Estimates, from a fitted model

For each compound: ML-estimated bandgap [eV]; ML-estimated total thermal conductivity [W/m·K]; ML-estimated polycrystalline Young's modulus [GPa]; ML-estimated volume per atom V₀ [Å^3]
TiCuSi₂O₇ (C2) | 3.2 3.51 158 11.3
CsCr₃S₅ | 1.3 1.77 92 20
Na₀.₅GePb₁.₇₅S₃.₉₆Se₀.₀₄ | 2.0 0.59 40.2 25
In₀.₀₉Ga₁.₉₁HgSe₄ | 1.9 1.21 53 25
Cs₃Ru₂Br₉ | 1.4 0.57 15.8 33
Li₀.₉₉Na₀.₀₁LaTiO₄ | 4.1 1.97 169 12.1
Na₄Bi₅As₁₁Pb | 0.58 1.13 38.0 27
Nb₉WO₂₃.₇₅S₁.₂₅ | 2.8 1.92 159 13.7
K₂GeZnSe₄ | 2.5 0.99 31.9 27
silane (P2₁2₁2₁) | 9.5 6.9 7.1 13.9
Cu₂GeSe₁.₆Te₁.₄ | 0.59 1.72 60 24
HfOSe | 2.5 4.17 142 16.5
Ge3As2 | 0.78 6.7 87 21
Sc2SSe2 | 1.7 3.01 88 23
Ti₂NiTe₃OsSe | 0.06 1.82 66 22
LiPrP₄O₁₂ | 7.7 2.10 81 12.6
Pb₀.₉₆Sn₀.₀₄Se | 0.16 1.50 67 29
Ag₆AsS₅Cl (F4̄3m) | 1.4 0.256 31.0 21
RbMg4Ga5Se12 | 2.6 1.40 44.4 26
Cu₂ZnSnS₀.₂₇Se₃.₇₃ | 1.0 2.69 67 23
Rb₀.₂₅Cs₀.₇₅CuZrS₃ | 1.4 0.89 61 23
Ba₁.₂Sr₁.₈MgTa₂O₉ | 4.3 2.17 206 13.3
Cd3Te2WO10 | 3.8 0.97 70 14.5
Cs₆Bi₄PBr₂₁ | 2.5 0.239 17.0 37